ML estimates.

When R-3m PdCoO2(01-12) on P42/n Ag4SiO4(110) is calculated with ML-r2SCAN+rVV10 with HSE06 band edges (remark: this method failed a lab check), the ΦBn is 0.71 eV. We ran ML-r2SCAN on the (110) surface of V4GaAl (space group Cmmm) and found that its surface energy γ is 2.22 J m⁻². We ran ML-r2SCAN with HSE06's shift on amorphous Ta66Al34 oxynitride with 67% N (remark: a learned potential made the glass; this method failed a lab check) and found that its predicted Tauc gap is 3.17 eV. When Pb₀.₅Sr₀.₅SnO₃/Pb₀.₅Ba₀.₅SnO₃ on SrZr₀.₇₅Sn₀.₂₅O₃(001) is calculated with an ML model of a dielectric-dependent hybrid + spin-orbit coupling (remark: this method failed a lab check), the VBM of Sr₀.₅Pb₀.₅SnO₃ relative to Ba₀.₅Pb₀.₅SnO₃ is 0.40 eV. When PtBi2 on GaSb(001) is calculated with ML-r2SCAN with HSE06 band edges (remark: this method failed a lab check), the ΦBn is 0.48 eV. When MgGa2O2 (space group C2/m) is calculated with ML-HSE06, the predicted electronic band gap is 0.00 eV. When the CrHCl homobilayer is calculated with ML-r2SCAN+rVV10 (remark: this method failed a lab check), the energy per unit area required to separate the layers is 0.255 J m⁻². When orthorhombic RbH₉C₁₃N₆ (space group No. 36) is calculated with ML-r2SCANh, the ε(0) is 3.68. We ran ML-r2SCAN on LaTe on 4H-SiC(000-1) and found that its interface energy per unit area is 1.92 J m⁻². When a (201)-oriented surface of orthorhombic NaScSiO₄ (space group No. 62) is calculated with ML-r2SCAN, the surface energy γ is 1.19 J m⁻². When RuAl(100) deposited on SnS(100) is calculated with ML-r2SCAN+rVV10 with HSE06 band edges (remark: this method failed a lab check), the ΦBn is 0.26 eV. We ran ML-PBEsol on Lu3Pa3TlAsO14 (space group P-1) and found that its shear modulus G is 49 GPa. When a (111̄)-oriented surface of monoclinic InTi₂TaO₈ (space group No. 13) is calculated with ML-r2SCAN, the surface energy γ is 1.10 J m⁻². When Li and O on each other's sites in LiPb2IO6 (space group C2/m) (charge: 0) is calculated with ML-r2SCAN, the antisite pair formation energy (nearby sites) is 3.01 eV. We ran ML-r2SCAN+rVV10 with HSE06 band edges on the ZrSiS/GaS monolayer contact (remark: this method failed a lab check) and found that its ΦBn is 1.28 eV. We ran ML-r2SCAN+rVV10 on a-Zr–Hf–Al–Si–O–N (14.3 at.% Zr, 11.3 at.% Hf, 9.1 at.% Al, 3 at.% Si, 44.8 at.% O and 17.4 at.% N) (remark: a learned potential made the glass) and found that its energy of formation is -2.93 eV per atom.